# Approximate values from a learned model for possibly hypothetical materials

formula  space group  theory  result
CdB<sub>10</sub>O<sub>16</sub>  R3m  ML-HSE06  electronic permittivity 2.58
calcium zirconium oxide (Ca<sub>2</sub>Zr<sub>3</sub>O<sub>8</sub>)  C2/m  ML-r2SCAN0  electronic permittivity 3.35
tin tantalum bismuth oxide (SnTaBiO<sub>6</sub>)  P4mm  ML-HSE06  electronic permittivity 4.85
Cs6CdAs2Se  R-3m  ML-r²SCAN  electronic permittivity by r2SCAN 4.70
Te<sub>3</sub>Mo<sub>2</sub>WO<sub>18</sub>  R3m  ML-HSE06  electronic permittivity 4.19
BaMgSO  P3<sub>1</sub>21  ML-HSE06  electronic permittivity 3.78
copper tin oxide (Cu<sub>6</sub>SnO<sub>8</sub>)  Fm-3m  ML-r²SCAN  electronic permittivity by r2SCAN 6.05
SrLu<sub>2</sub>Ge<sub>8</sub>O<sub>20</sub>  C2/c  ML-r²SCAN  electronic permittivity 3.31
TeAs<sub>4</sub>Se<sub>3</sub>S<sub>2</sub>  Cc  ML-HSE06  electronic permittivity 14.1
AgIn5Zr2(BO3)8  R-3  ML-r²SCAN  electronic permittivity by r2SCAN 3.52
lithium gallium oxide (LiGaO<sub>2</sub>)  Fd-3m  ML-HSE06  electronic permittivity 3.41
Ga2AlAsSe3  Cm  ML-HSE06  electronic permittivity 7.09
SbBO<sub>3</sub>  Cc  ML-r2SCAN and r2SCAN+rVV10  electronic permittivity 3.53
CaMgAlPN<sub>4</sub>  Pc  ML-r²SCAN  electronic permittivity 4.30
stannous tungstate (SnWO<sub>4</sub>)  P-1  ML-r²SCAN  electronic permittivity by r2SCAN 5.48
yttrium gallium oxide (YGa<sub>7</sub>O<sub>12</sub>)  P-1  ML-r²SCAN  electronic permittivity by r2SCAN 3.71
Zr<sub>2</sub>NbO<sub>2</sub>N<sub>3</sub>  Cmc2<sub>1</sub>  ML-r²SCAN  electronic permittivity 7.06
AlCuHg<sub>2</sub>TeSe<sub>7</sub>  P-1  ML-r²SCAN  electronic permittivity by r2SCAN 11.4
Li<sub>2</sub>Ge<sub>2</sub>Se<sub>5</sub>  Imm2  ML-HSE06  electronic permittivity 5.78
As16S17  P1  ML-r²SCAN  electronic permittivity by r2SCAN 5.32
LiLa3GeS7  P3m1  ML-HSE06  electronic permittivity 5.93
gallium titanium oxide (Ga<sub>2</sub>TiO<sub>5</sub>)  R3m  ML-HSE06  electronic permittivity 4.02
Sr<sub>2</sub>SeO<sub>5</sub>  I4mm  ML-r²SCAN  electronic permittivity 3.02
Al<sub>7</sub>Ga<sub>21</sub>SbAs<sub>29</sub>  Cm  ML-r²SCAN  electronic permittivity 11.4
barium gold phosphide (Ba<sub>2</sub>AuP)  Fm-3m  ML-r²SCAN  electronic permittivity 15.0
AlCO<sub>3</sub>  P-31m  ML-HSE06  electronic permittivity 2.81
HBO2  Pna21  ML-r²SCAN  electronic permittivity 2.71
C<sub>30</sub>H<sub>18</sub>N<sub>6</sub>  P-1  ML-r²SCAN  electronic permittivity 3.38
InSbO<sub>4</sub>·H<sub>2</sub>O  P-1  ML-r²SCAN  electronic permittivity by r2SCAN 3.53
In4Al4O11  Pm  ML-HSE06  electronic permittivity 4.22
C15H16INO  P-1  ML-r²SCAN  electronic permittivity 3.04
CsSi3As3  R-3  ML-r²SCAN  electronic permittivity 7.68